{"compound": "Pu3Al3SiS8", "space_group": "P4222", "method": "ML-r2SCAN+rVV10", "B_0 [GPa]": 71}
{"compound": "K3Hf2Pd7Pt10Pb4", "space_group": "Cm", "method": "ML-DFT-r2SCAN", "B_0 [GPa]": 60}
{"compound": "Zr2MnC3", "space_group": "R-3", "method": "ML-DFT-r2SCAN", "B_0 [GPa]": 229}
{"compound": "CuMoO4", "space_group": "I41/a", "method": "ML-r2SCAN+U", "B_0 [GPa]": 113}
{"compound": "BaLaSi2As2", "space_group": "P-3m1", "method": "ML-DFT-r2SCAN", "B_0 [GPa]": 61}
{"compound": "Zn2CuMo2SO12", "space_group": "P63/mmc", "method": "ML-r2SCAN+U", "B_0 [GPa]": 119}
{"compound": "Y2LaSb", "space_group": "Cmcm", "method": "ML-r2SCAN+rVV10", "B_0 [GPa]": 53}
{"compound": "MnPdCu6", "space_group": "P-6m2", "method": "ML-DFT-r2SCAN", "B_0 [GPa]": 153}